Estimates, from a fitted model

Columns: ML-estimated electrical resistivity [μΩ cm]; ML-estimated Debye temperature [K]; ML-estimated highest optical phonon frequency [cm⁻¹]; ML-estimated energy of formation [eV/atom]
intermetallic Ta0.87Mo0.13, 22.3, 271, 194, -0.06
Te5TaRh, 56, 171, 222, -0.40
MnAl4GePd7, 68, 259, 323, -0.72
intermetallic Rh1.65Pt0.35, 7.4, 415, 230, 0.00
BiSb6Ru, 193, 205, 196, -0.12
TiNi2B2C, 49.4, 568, 990, -0.49
samarium magnesium carbide (Sm2MgC2) (P4/mbm, tetragonal), 101, 342, 584, -0.42
intermetallic Ag2Pb (Fd-3m, cubic), 26.3, 153, 158, 0.05
intermetallic HoCd2In, 22.1, 213, 140, -0.42
titanium rhenium oxide (Ti4Re2O), 105, 377, 510, -1.04
hafnium cobalt antimonide (Hf4Co7Sb6), 121, 335, 271, -0.49
Ba7Tl3N2, 382, 133, 249, -0.57
intermetallic CaNb3Au4, 52, 233, 251, -0.35
intermetallic Sn0.1426Pb0.8083Au2, 41.8, 135, 164, -0.04
intermetallic Fe2Bi, 155, 218, 231, 0.19
intermetallic BaMn2W9, 74, 283, 300, 0.12